Values estimated by a neural network:

Compound & Symmetry & Theory & Result \\
\hline
SrCa3Pt8 & R3m & ML-DFT-r2SCAN & mean imaginary dielectric constant ε₂ due to interband transitions at wavelengths of 800 to 2500 nm 31.1 \\
PbTlCsBr$_6$ & #149 & ML-r²SCAN+rVV10 shifted to the HSE06 gap & direct absorption coefficient at 589 nm 0.1 per μm \\
Ga$_2$Sr$_2$Se$_2$S$_3$ & #164 & ML-r²SCAN+rVV10 and r²SCAN & polaron mass for holes 2.27 m_0 \\
PBiAsO & #129 & ML-DFT-r2SCAN & hyperbolic bandwidth 0.742 eV \\
C$_8$H$_{16}$N$_2$O$_8$Se$_2$ & #2 & ML-r²SCAN+rVV10 & predicted lowest direct bandgap 4.14 eV \\
La$_2$SbS & #166 & ML-r²SCAN+rVV10 & ħω_p,min 3.45 eV \\
Ba3Ir3In & Cmcm & ML-DFT-r2SCAN & interband imaginary permittivity ε″ at 1 eV 21.4 \\
MgSn2F9 & P-1 & ML-DFT-r2SCAN & magnetization M 0.000 μB per atom \\